Learned estimates of DFT results for known or invented materials (not calculations)

Task: estimate the ML-r2SCAN result for amorphous B42Si27Zn23P8 oxide (remark: a learned potential made the glass).
Answer: static k value 5.19

Task: estimate the ML-HSE06 result for amorphous SiO2-MgO-TiO2 (molar ratio 66:23:11) (remark: a learned potential made the glass).
Answer: predicted bandgap energy with band tails included 4.50 eV

Q: What does ML-r2SCAN give for the (11-1) facet of thallium zinc phosphate (space group P21, monoclinic)?
A: The E_surf is 0.41 J m⁻².

Q: What does ML-r2SCAN give for the (001) facet of TaTmGe (space group P4/nmm, tetragonal)?
A: The electron work function is 2.46 eV.

Q: What does ML-PBE0 give for Ba7SrZnSi12O15C6N20 (space group P1, triclinic)?
A: The high-frequency dielectric constant ε∞ is 2.93.

Q: What does an ML model of a dielectric-dependent hybrid+SOC give for the KTa0.75Nb0.25O3/LaAl0.25Sc0.75O3 heterojunction, (001) orientation, at the in-plane lattice constant of LSAT (remark: this method failed a lab check)?
A: The conduction band step from KTa0.75Nb0.25O3 to LaAl0.25Sc0.75O3 is 3.00 eV.

Task: estimate the ML-r2SCAN+rVV10 with HSE06 band edges result for InSe (0001) (P-6m2) covered by hexagonal LaGa2 (10-11), lattice match 2 (remark: this method failed a lab check).
Answer: n-type barrier height 0.10 eV

Q: What does ML-r2SCAN+rVV10 give for HoY8Sb7O24 (space group P-3m1, trigonal) (T/K = 300)?
A: The isotopically pure lattice thermal conductivity is 3.17 W/m·K.

Task: estimate the ML-HSE06+SOC result for the In0.9375Al0.0625As0.875Sb0.125/Al0.375Ga0.625As0.0625Sb0.9375 heterojunction, (001) orientation, at the in-plane lattice constant of GaSb (remark: this method failed a lab check).
Answer: conduction band step from In0.9375Al0.0625As0.875Sb0.125 to Al0.375Ga0.625As0.0625Sb0.9375 1.09 eV

Task: estimate the ML-r2SCAN+rVV10, averaged at 300 K result for Zn2InOF5 (space group Cmmm).
Answer: average hole effective mass 2.32 mₑ

Q: What does ML-r2SCAN give for NiCo26K (space group P-3, trigonal)?
A: The formation energy from the elements is 0.09 eV/atom.

Q: What does an ML model of a dielectric-dependent hybrid+SOC give for the β-Al0.5In0.5GaO3/β-(Al0.125Ga0.875)2O3 heterojunction, (−201) orientation, at the in-plane lattice constant of β-Al0.25Ga1.75O3 (remark: this method failed a lab check)?
A: The valence band step from β-Al0.25Ga1.75O3 to β-Al0.5In0.5GaO3 is 0.44 eV.